Properties predicted by machine learning for materials that may not exist (not calculations):

We ran ML-r2SCAN+rVV10 on NbWReS₆ (P2₁/m) and found that its θ_D is 292 K. We ran ML-DFT (r2SCAN) on Sr2MgSc4In2Ga (P-4m2) and found that its θ_D is 282 K. When Ce₃BeCrS₇ (P6₃) is calculated with ML-DFT (r2SCAN), the θ_D is 327 K. When KAgS (Cmcm) is calculated with ML-r2SCAN+rVV10, the θ_D is 179 K. We ran ML-DFT (r2SCAN) on Ti₃PdAl₂Zr (I4/mmm) and found that its θ_D is 427 K. When Sn₃LaTl₂ (P4/mmm) is calculated with ML-DFT (r2SCAN), the θ_D is 142 K. When MnNbN (P4/nmm) is calculated with ML-DFT (r2SCAN), the θ_D is 576 K. We ran ML-DFT (r2SCAN) on BeZrO₃ (R3̄c) and found that its θ_D is 701 K.